Surrogate-model predictions for known or invented materials (not simulated directly).

* Ag<sub>2</sub>Al<sub>6</sub>Mg (Immm, no. 71): ML-r2SCAN interband ε<sub>2</sub> at 1.5 eV 36.7
* Ba2AgZn3 (Fmmm): ML-r2SCAN E<sub>coh</sub> 2.07 eV per atom
* La2Co7 (R-3m): ML-r2SCAN RMS Fermi velocity 1.90 ×10⁵ m/s
* Na2Mg3Cu8O8 (P21/c): ML-r2SCAN E<sub>coh</sub> 4.24 eV per atom
* CrFeO<sub>5</sub>Sr<sub>2</sub> (P-6m2, no. 187): ML-r²SCAN+U bandwidth of the spin-wave dispersion 100 meV
* Mg<sub>4</sub>P<sub>4</sub>Si (P4<sub>2</sub>/nmc, no. 137), T = 300 K: ML-r2SCAN median MFP of heat-carrying phonons 46 nm
* B<sub>8</sub>O<sub>24</sub>SnV<sub>7</sub> (R-3, no. 148): ML-r²SCAN+U g(E<sub>F</sub>) 0.198 per eV per atom
* C8H22Cl4N2Pb (P21/c): ML-r²SCAN+rVV10 shifted to the HSE06 gap α at 589 nm (direct transitions only) 0.0 per μm
* Co<sub>7</sub>Cr<sub>3</sub>Ga<sub>6</sub> (P-4m2, no. 115): ML-r2SCAN incompressibility K 165 GPa
* Ba<sub>3</sub>O<sub>9</sub>SrTa<sub>2</sub> (P6<sub>3</sub>/mmc, no. 194): ML-r2SCAN highest zone-center longitudinal optical phonon frequency 828 cm-1
* glassy AlMgBaO<sub>x</sub>N<sub>y</sub> (Al:Mg:Ba = 73:19:8, O:N = 87:13): ML-r²SCAN with HSE06's shift (remark: a learned potential made the glass; this method failed a lab check) n at 633 nm 1.734
* VFe3 (I4/mmm): ML-r2SCAN vibrational Helmholtz free energy at 200 K 27.7 meV atom⁻¹
* B<sub>7</sub>Cu<sub>4</sub>Sr<sub>3</sub> (C2/m, no. 12): ML-r2SCAN volume-normalised absorption cross-section of a small spherical particle in water over 700–1350 nm 7.34 μm²/μm³
* BaGeO<sub>2</sub> (Pmc2<sub>1</sub>, no. 26), T = 300 K: ML-r2SCAN median heat-carrier lifetime 8.6 ps
* F<sub>6</sub>MgPo (R-3, no. 148): ML-r²SCAN with spin–orbit coupling k-linear spin-splitting coefficient of the valence band 0.0000 eV Å
* BaSrPt2O6 (Pmmn): ML-r²SCAN with spin–orbit coupling k-linear spin-splitting coefficient of the valence band 0.0000 eV Å
* selenium (Se) (P3<sub>1</sub>21, no. 152), copper interstitial: ML-DD-RSH-CAM (remark: further charges may be stable) transition level ε(0/−) measured down from the CBM 0.45 eV
* Nb<sub>3</sub>Rh<sub>9</sub>Si<sub>2</sub>Sn<sub>3</sub> (P-62m, no. 189): ML-r2SCAN daylight transmission at 10 nm thickness 19.1 %
* CrF<sub>4</sub>Fr (P-62m, no. 189): ML-r²SCAN+U shifted to the HSE06 gap direct absorption edge (α = 10 μm⁻¹) 7.48 eV
* Ir<sub>4</sub>MgRh<sub>5</sub> (P1, no. 1): ML-r2SCAN interband ε<sub>2</sub> at 0.5 eV 227
* Au<sub>4</sub>CaIn<sub>2</sub>Y (P-6m2, no. 187): ML-r2SCAN λ × ρ<sub>0</sub> 15.1 ×10⁻¹⁶ Ω m²
* KLaSe<sub>2</sub> (R-3m, no. 166): ML-HSEsol V/N 31.4 Å^3/atom
* Er<sub>5</sub>MgNi<sub>2</sub> (I4/mcm, no. 140): ML-PBEsol (remark: 4f moments left out) net magnetic moment μ 0.000 μ_B/atom
* Mg2VO4Cl (Pbcm): ML-r2SCAN absolute infrared intensity of the most intense band 1031 km/mol